Estimates for ideal, clean interfaces

1. cubic ZrRh$_{3}$(111) grown on rhombohedral MgPdF$_{6}$(01$\bar{1}$2): ML-predicted r2SCAN+rVV10 (remark: this method failed a lab check: work of separation) work of separation 3.53 J/m²
2. orthorhombic NiSi(111) grown on orthorhombic Pd$_{2}$B(010): ML-predicted r2SCAN+rVV10 work of separation 3.22 J/m²
3. zircon-type NbBO$_{4}$(110) grown on cubic Li$_{3}$Sb(111): ML-predicted r2SCAN+rVV10 work of separation 1.04 J/m²
4. orthorhombic Ta$_{3}$S$_{2}$(010) grown on orthorhombic PtGe(011): ML-predicted r2SCAN+rVV10 work of separation 0.63 J/m²
5. α-Al(100) grown on hexagonal Ru$_{2}$B$_{3}$(10$\bar{1}$2): ML-predicted r2SCAN+rVV10 work of separation 3.82 J/m²
6. Pn-3m SiC2N4(100) on F-43m YNiBi(110): ML-predicted r2SCAN+rVV10 work of separation 1.11 J/m²
7. orthorhombic K$_{2}$PtS$_{2}$(001) grown on cubic K$_{2}$SnCl$_{6}$(100): ML-predicted r2SCAN+rVV10 work of separation 0.41 J/m²
8. Na(110) on CaMoO4(112) (scheelite structure): ML-predicted r2SCAN+rVV10 (remark: this method failed a lab check: a work of adhesion's change between two substrates) work of separation 0.71 J/m²
9. R-3m Bi(01-15) on I4/mmm Bi2O2Te(103): ML-predicted r2SCAN+rVV10 (remark: this method failed a lab check: work of separation) work of separation 0.53 J/m²
10. Ni(001) on TaN-ended Ta2N(10−11) (ε-Fe2N structure): ML-predicted r2SCAN+rVV10 (remark: this method has passed no lab check, and failed one on pairs that react) work of separation 3.57 J/m²
11. Fm-3m InTe(100) on I4/m Ba2CaWO6(110): ML-predicted r2SCAN+rVV10 (remark: this method failed a lab check: work of separation) work of separation 0.99 J/m²
12. TaN(11$\bar{2}$0) (P$\bar{6}$2m) grown on tetragonal ZrO$_{2}$(001): ML-predicted r2SCAN+rVV10 (remark: this method failed a lab check: work of separation) work of separation 0.64 J/m²
13. cubic SrTl(110) grown on cubic SrMg(100): ML-predicted r2SCAN+rVV10 work of separation 1.22 J/m²
14. P63/mmc Zn(0001) on P63/mmc ScAl3C3(0001): ML-predicted r2SCAN+rVV10 (remark: this method failed a lab check: work of separation) work of separation 1.88 J/m²
15. hexagonal TiB$_{2}$(10$\bar{1}$1) grown on fcc Pt(110): ML-predicted r2SCAN+rVV10 work of separation 4.69 J/m²
16. hexagonal Mg(0001) grown on cubic LaN(100): ML-predicted r2SCAN+rVV10 (remark: this method failed a lab check: work of separation) work of separation 0.8 J/m²
17. cubic PbTe(111) grown on tetragonal NiF$_{2}$(100): ML-predicted r2SCAN+rVV10 work of separation 0.38 J/m²
18. cubic YZn(110) grown on β-Mn-type Mo$_{3}$Al$_{2}$C(110): ML-predicted r2SCAN+rVV10 work of separation 3.53 J/m²
19. monoclinic AlGa$_{3}$N$_{4}$(010) [wurtzite (11-20)] grown on monoclinic YTaO$_{4}$(001): ML-predicted r2SCAN+rVV10 work of separation 2.55 J/m²
20. P-3m1 Ni2In3(0001) on P63/mmc Zr3Al3C5(0001): ML-predicted r2SCAN+rVV10 work of separation 1.94 J/m²
21. F-43m BeTe(111)B on P63/m Si3N4(0001): ML-predicted r2SCAN+rVV10 work of separation 1.81 J/m²
22. P-6m2 WN(10-12) on Cmc21 K2Se3(110): ML-predicted r2SCAN+rVV10 (remark: this method failed a lab check: work of separation) work of separation 1.74 J/m²
23. cubic RuAl(110) grown on cubic TmAu(111): ML-predicted r2SCAN+rVV10 work of separation 3.14 J/m²
24. Sc(0001)/Mg-terminated aluminium diboride-structured MgB$_{2}$(0001) interface: ML-predicted r2SCAN+rVV10 (remark: this method has passed no lab check, and failed one on pairs that react) work of separation 2.14 J/m²